Estimated by a model fitted to DFT

When the interface between TiN(001) and Ni$_2$Si(100) (Co2Si type) is calculated with ML-predicted r2SCAN+rVV10 (remark: this method has passed no lab check, and failed one on pairs that react), the separation work is 2.08 J m⁻².

When PbI$_2$(0001) (P6$_3$mc) covered by TmTl(111) (Pm$\bar{3}$m) is calculated with ML-predicted r2SCAN+rVV10 (remark: this method failed a lab check: work of separation), the ideal work of separation (W$_{sep}$) is 1.12 J m⁻².

We ran ML-predicted r2SCAN+rVV10 on Bi$_2$Al$_4$O$_9$(010) (Pbam) covered by Pd$_7$Se$_2$(001) (P2$_1$/c) (remark: this method failed a lab check: work of separation) and found that its ideal work of separation (W$_{sep}$) is 0.62 J m⁻².

When MgAl$_2$C$_2$(0001) (P$\bar{3}$m1) covered by Ti$_2$N(110) (P4$_2$/mnm) is calculated with ML-predicted r2SCAN+rVV10 (remark: this method failed a lab check: work of separation), the ideal work of separation (W$_{sep}$) is 2.73 J m⁻².

We ran ML-predicted r2SCAN+rVV10 on YAg(111) (Pm$\bar{3}$m) covered by TiRe(100) (Pm$\bar{3}$m) and found that its ideal work of separation (W$_{sep}$) is 3.69 J m⁻².

We ran ML-predicted r2SCAN+rVV10 on CaHBr(001) (P4/nmm) covered by TaB$_2$(10$\bar{1}$2) (P6/mmm) (remark: this method failed a lab check: work of separation) and found that its ideal work of separation (W$_{sep}$) is 0.49 J m⁻².

When NaTmS$_2$(10$\bar{1}$4) (R$\bar{3}$m) covered by HfSe$_3$(001) (P2$_1$/m) is calculated with ML-predicted r2SCAN+rVV10, the ideal work of separation (W$_{sep}$) is 0.39 J m⁻².

When DyH$_2$(111) (Fm$\bar{3}$m) covered by LaMg$_2$(110) (Fd$\bar{3}$m) is calculated with ML-predicted r2SCAN+rVV10, the ideal work of separation (W$_{sep}$) is 1.26 J m⁻².

When Y(0001) on CaMoO4(112) (scheelite structure) is calculated with ML-predicted r2SCAN+rVV10 (remark: this method failed a lab check: a work of adhesion's change between two substrates), the separation work is 2.96 J m⁻².

When SrNbO$_3$(101) (Pnma) covered by Fe$_3$Al(100) (Fm$\bar{3}$m) is calculated with ML-predicted r2SCAN+rVV10, the ideal work of separation (W$_{sep}$) is 3.92 J m⁻².

We ran ML-predicted r2SCAN+rVV10 on the interface between K(110) and VC(001) (rock salt type) (remark: this method has passed no lab check, and failed one on pairs that react) and found that its separation work is 0.84 J m⁻².

When RbGeI$_3$(110) (Pm$\bar{3}$m) covered by ScNi$_2$(110) (Fd$\bar{3}$m) is calculated with ML-predicted r2SCAN+rVV10 (remark: this method failed a lab check: work of separation), the ideal work of separation (W$_{sep}$) is 1.79 J m⁻².